These calculated values have been blurred a little, so none is exact

When a nearest-neighbor pair of a N_i interstitial and an extra, interstitial H atom in m-HfO2 is calculated with approximate HSE06 (remark: H_i–N_i can rearrange into a lower defect), the transition level above valence band (+4/+3) is 0.44 eV.
When the F-on-O substitution immediately neighbouring C on the O sublattice in sapphire (Al2O3) is calculated with approximate HSE06, the transition level above valence band (+1/0) is 2.57 eV.
When the P_Si-V_Si complex in 3C-SiC is calculated with approximate HSE06 (remark: P_Si–v_Si(+1) can rearrange into a lower defect; P_Si–v_Si can rearrange into a lower defect; v_Si can rearrange into a lower defect), the energy lowering upon pairing, P_Si(+1) + v_Si(0) → P_Si–v_Si(+1) is 0.59 eV.
We ran approximate HSE06 on Ni on interstitial sites [0] in Si (space group Fd-3m) (diamond-cubic) and found that its long-range migration barrier (in all three dimensions) is 0.3 eV.